Neural-network predictions for possibly hypothetical materials (not simulated directly):

Calculations on the Al₂O₃–crystalline Ta₃La interface with ML-DFT (r2SCAN) (remark: a learned potential made the glass) yield an ideal work of separation with unrelaxed surfaces of 3.20 J/m^2.
With ML-r²SCAN+rVV10, we obtain for Mg₂In₂Pt₃Se₆S₅ in Cc, monoclinic a bulk modulus B of 58 GPa.